Surrogate-model predictions for materials that may not exist:

Calculations on the In₀.₃₇₅Al₀.₆₂₅P₀.₉₃₇₅Sb₀.₀₆₂₅/GaAs heterojunction, coherently strained to (001)-oriented Zn₀.₅₆₂₅Mg₀.₄₃₇₅S with ML-HSE06 + SOC (remark: this method failed a lab check) yield a VBO (first layer − the second layer) of -0.6 eV. Calculations on amorphous 73TeO₂-27TiO₂ (mol%) with ML-r²SCAN+rVV10 (remark: a learned potential made the glass) yield a per-atom formation energy of -1.7 eV/atom. With ML-r2SCAN, we obtain for Al₈NiSb₂ (space group #123) a ΔH_f of -0.1 eV/atom. With ML-r2SCAN, we obtain for Cu₅LaSi₃ (space group #62) a ΔH_f of -0.3 eV/atom. With ML-r2SCAN, we obtain for the (100) surface of Hf3SnMo8O32 (space group C2) a surface energy per unit area of 0.6 J/m². With ML-r2SCAN, we obtain for Cr₄N₅ (space group #74) an electrical resistivity at 300 K of 74 uOhm cm. With ML-HSE06 on a learned potential's paths, we obtain for vacancy-mediated barium self-diffusion in Ba₂O₁₆Ti₇ (space group #148) (ion charge: 2, path: the easiest) a migration energy of 1.4 eV. Calculations on selenium on the antimony site (SeSb) in diantimony triselenide (space group #14) (at the allowed chemical potentials that minimize its formation energy) with ML-r²SCAN+rVV10 with HSE06 band edges (remark: further charges may be stable) yield a formation energy ΔE_f with the Fermi level at the center of the bandgap of 0.9 eV. Calculations on MgSeO₃·2H₂O (space group #14) with ML-r2SCAN yield an average electron effective mass of 2.5 m_e. Calculations on the Au (100)/trigonal La₂O₃ (0001) interface, lattice match 2 with ML-r²SCAN+rVV10 with HSE06 band edges (remark: this method failed a lab check) yield an electron Schottky barrier of 3.0 eV. With an ML model of the study of adsorption in HSE06+D4 (starting from r²SCAN+rVV10's structures), we obtain for a (100) slab of LaS₃Zr (space group #62) a CO adsorption energy (HSE06+D4) of -1.1 eV. Calculations on GaAs/In0.875Al0.125As0.1875P0.8125 on InP(110) with ML-HSE06 + SOC (remark: this method failed a lab check) yield a VBO (first layer − the second layer) of 0.5 eV. Calculations on AuZn on In2AsP(110) with ML-r2SCAN yield an interfacial energy per unit area (γ_int) of 0.6 J/m². With an ML model of a learned potential, we obtain for amorphous Sb₁₆Te₈₄ a density (d) of 6.1 g/cm^3. With ML-r2SCAN, we obtain for the Pd host with Ge solute at T = 400 K a grain-boundary segregation free energy ΔG_seg of -0.6 eV. Calculations on ordered NaMg₀.₅Hg₀.₅CuRuSe₄ (space group #38) with ML-r²SCAN+rVV10 yield an estimated band gap of 0.0 eV. Calculations on S₃₂Zr₂₃ (space group #1) with ML-r2SCAN yield a ΔH_f of -1.8 eV/atom. Calculations on the amorphous SiO₂/HfO₂ interface modified by an oxide layer of 50 at.% Sc and 50 at.% Ta on a cation basis with ML-r2SCAN (remark: a learned potential made the glass; this method failed a lab check; the HfO2 is largely crystalline) yield a threshold voltage shift of -0.09 V. Calculations on Er₃Ga₄Zn₄ (space group #71) with ML-r2SCAN yield a bulk elastic modulus of 89 GPa. With an ML model of a learned potential, we obtain for amorphous Sb23Te77 a density (d) of 6.1 g/cm^3. Calculations on S₆Sb₂Si₃ (space group #2) with ML-HSE06 yield an electronic dielectric constant of 6.0. Calculations on a neutral ruthenium vacancy defect (VRu) in monostrontium ruthenate (space group #221) (ruthenium chemical potential at its upper limit) with ML-r2SCAN yield an E_form of 1.5 eV. With ML-r2SCAN, we obtain for amorphous Sb₁₂S₄₀Se₄₈ (remark: a learned potential made the glass) a zero-frequency dielectric constant of 10. With ML-r²SCAN+rVV10, we obtain for Cl and Rb on each other's sites in RbTlCaCl4 (space group I4mm) (charge: 0) a formation energy of a close antisite pair of 2.5 eV. Calculations on ZrTiMg4 (space group F-43m) with ML-r2SCAN yield a ΔH_f of 0.1 eV/atom. With an ML model of a dielectric-dependent hybrid + SOC, we obtain for the β-(AlₓGa₁₋ₓ)₂O₃ (x = 0.375)/β-(AlₓIn₁₋ₓ)₂O₃ (x = 0.75) heterojunction, coherently strained to (−201)-oriented β-Ga₂O₃ (remark: this method failed a lab check) a VBO (first layer − the second layer) of -0.1 eV. With ML-r2SCAN, we obtain for Al₂₇AuHf₂Mn₁₂Ni₂ (space group #139) a plasma frequency of 2.5 eV. With ML-r²SCAN+rVV10, we obtain for V (110) in contact with Y-terminated YB₂ (0001) (aluminium diboride type) (remark: this method failed a lab check) an ideal work of separation (W_sep) of 3.3 J/m². With ML-r²SCAN+rVV10, we obtain for amorphous C36B33N27Si4 at 2.803 g/cm³ (remark: a learned potential made the glass) a Young's modulus of 376 GPa. With ML-r2SCAN, we obtain for Ba₆O₈Sn (space group #225) a direction-averaged phonon thermal conductivity of the isotopically pure crystal at 300 K from the Boltzmann transport equation with r2SCAN of 1.9 W/mK. Calculations on Al₃La₈Te₄ (space group #164) with ML-r2SCAN yield an estimated band gap of 0.0 eV. With ML-r²SCAN+rVV10, we obtain for CsRbS (space group #129) a bulk elastic modulus of 18 GPa.